# A fitted model's guesses

Calculations on Al2Cr2Se5 (space group C2/m) with ML-r²SCAN+rVV10 yield a SOC-corrected formation energy of -0.79 eV per atom.